Surrogate-model predictions

At the surrogate r2SCAN+rVV10 level, the niobium digermanide (10-11)/arsenic telluride (100) interface (remark: this method failed a lab check: work of separation) shows an interfacial work of separation of 0.79 J m-2.
According to surrogate r2SCAN+rVV10, the LaMg₂(110)/hafnium diboride (10-11) interface has an interfacial work of separation of 2.79 J m-2.
At the surrogate r2SCAN+rVV10 level, Co(0001) on MoO2(−101) (tugarinovite structure) (remark: this method has passed no lab check, and failed one on pairs that react) shows an interfacial work of separation of 1.96 J m-2.
According to surrogate r2SCAN+rVV10, the AuSn₄(010)/scandium antimonide (100) interface has an interfacial work of separation of 0.76 J m-2.
At the surrogate r2SCAN+rVV10 level, Fm-3m LaS(100) on P-3m1 Ba5Nb4O15(0001) (remark: this method failed a lab check: work of separation) shows an interfacial work of separation of 1.01 J m-2.
At the surrogate r2SCAN+rVV10 level, the magnesium(10-11)/trinickel diselenide (10-11) interface shows an interfacial work of separation of 1.38 J m-2.
According to surrogate r2SCAN+rVV10, the rock-salt niobium nitride (100)/zinc thioaluminate (100) interface (remark: this method failed a lab check: work of separation) has an interfacial work of separation of 0.96 J m-2.
According to surrogate r2SCAN+rVV10, the Zr₃GeO₈(001)/silica(110) (I-42d) interface has an interfacial work of separation of 2.8 J m-2.